Properties predicted by machine learning for possibly hypothetical materials (not calculations)

amorphous Ga40Fe51Ir9 was studied in ML-r2SCAN (remark: a learned potential made the glass; the modulus is about 15% above a fully relaxed glass's), where its modulus of elasticity equals 116 GPa. Within ML-r2SCAN with HSE06's shift, As30Ge43Se27 glass (remark: a learned potential made the glass; this method failed a lab check) is found to have a predicted E_Tauc of 0.6 eV. B23Co42Ni24Ta11 glass was studied in ML-r2SCAN (remark: a learned potential made the glass; the modulus is about 15% above a fully relaxed glass's), where its modulus of elasticity equals 180 GPa. Ga6PtCo5 (space group #65) was studied in ML-r2SCAN, where its bare plasma frequency ω_pl equals 4.5 eV. Mg11Sb3AsSe5 (space group C2/m) was studied in ML-r2SCAN, where its hole effective mass equals 0.6 m₀. Within ML-r2SCAN+rVV10, Na4Fe2H21C28N17 (space group #1) is found to have a formation energy per atom of 0.0 eV/atom. Within ML-r2SCAN+rVV10, Hg2MgBr6 (space group #136) is found to have a formation energy per atom of -0.9 eV/atom. Within ML-r2SCAN+rVV10 with HSE06 band edges, orthorhombic ZrPtGe(001)/tetragonal Sr2ZnN2(001) (remark: this method failed a lab check) is found to have an electron Schottky barrier of 0.4 eV.